ML-r²SCAN gives GaAl$_{8}$ (I4/mmm, tetragonal) a mean atomic volume of 16.0 Å^3/atom. ML-r²SCAN predicts that Fe$_{6}$SnSi (P4/mmm, tetragonal) has a mean atomic volume of 12.5 Å^3/atom.